Neural-network predictions for real and hypothetical materials.

| compound | space group | method | remark | result |
|---|---|---|---|---|
| Ta2Mn4In3 | P-3m1, No. 164 | ML-r2SCAN | - | shear modulus G 42.9 GPa |
| ZrTiS | P3 | ML-PBEsol | - | predicted bandgap energy 0.00 eV |
| Hf2Ga3–zinc oxide (0001) interface | - | ML-r2SCAN with HSE06 band edges | this method failed a lab check | Schottky barrier to the conduction band -0.89 eV |
| BaCaPb2O6 | Pmn21, No. 31 | ML-r2SCAN | - | r2SCAN electronic dielectric constant 5.99 |
| amorphous Hf0.9Si0.1O2 on GaSb | - | ML-r2SCAN with hybrid band edges | a learned potential made the glass; this method failed a lab check | electron barrier height 2.46 eV |
| Ti5NbRh4 (211) | P4/mmm, No. 123 | ML-r2SCAN | - | work function 3.85 eV |
| In0.5Ga0.5As/GaAs0.625Sb0.375 on InP(001) | - | ML-HSE06 with spin–orbit coupling | this method failed a lab check | valence band step from GaAs0.625Sb0.375 to In0.5Ga0.5As -0.34 eV |
| zinc selenide (110) covered by InGaP2(100) [zincblende (110)] | - | ML-r2SCAN+rVV10 with HSE06 band edges | - | valence band step from ZnSe to InGaP2 0.57 eV |